Properties predicted by machine learning for known or invented materials (not simulated directly).

ML-r²SCAN run on CsAsSe₂ (space group P2₁/c) (remark: without LO-TO splitting) finished: highest phonon wavenumber at q = 0 (without LO–TO splitting) = 281 cm-1
ML-r2SCANh run on NiCdSi2P4 (space group I-4) (remark: without LO-TO splitting) finished: highest phonon wavenumber at q = 0 (without LO–TO splitting) = 499 cm-1
ML-r²SCAN run on Zn₄Sm₈Sr₄S₅O₁₅ (space group Pmmm) (remark: without LO-TO splitting) finished: highest phonon wavenumber at q = 0 (without LO–TO splitting) = 664 cm-1
ML-r2SCAN+rVV10 run on BaCsSb (space group Pnma) (remark: without LO-TO splitting) finished: highest phonon wavenumber at q = 0 (without LO–TO splitting) = 120 cm-1
ML-r2SCAN+rVV10 run on LaKTe₂ (space group P3̄) (remark: without LO-TO splitting) finished: highest phonon wavenumber at q = 0 (without LO–TO splitting) = 146 cm-1
ML-r²SCAN run on KInW2O8 (space group P-3m1) (remark: without LO-TO splitting) finished: highest phonon wavenumber at q = 0 (without LO–TO splitting) = 1028 cm-1
ML-r²SCAN run on Ge₃₂TeSe₃₁ (space group Pm3̄m) (remark: without LO-TO splitting) finished: highest phonon wavenumber at q = 0 (without LO–TO splitting) = 177 cm-1
ML-r²SCAN run on ZnPt₂S₄ (space group Fd3̄m) (remark: without LO-TO splitting) finished: highest phonon wavenumber at q = 0 (without LO–TO splitting) = 374 cm-1
ML-r2SCAN+U run on RuMnO₄ (space group P2₁/c) (remark: without LO-TO splitting) finished: highest phonon wavenumber at q = 0 (without LO–TO splitting) = 735 cm-1
ML-r²SCAN run on Ba₈Cd₂B₃Rh₉ (space group P6₃22) (remark: without LO-TO splitting) finished: highest phonon wavenumber at q = 0 (without LO–TO splitting) = 615 cm-1
ML-r2SCAN+rVV10 run on nitrogen (space group P6₃/mmc) (remark: without LO-TO splitting) finished: highest phonon wavenumber at q = 0 (without LO–TO splitting) = 2608 cm-1
ML-r²SCAN run on CdRa₃Si₂O₈ (space group P3̄m1) (remark: without LO-TO splitting) finished: highest phonon wavenumber at q = 0 (without LO–TO splitting) = 975 cm-1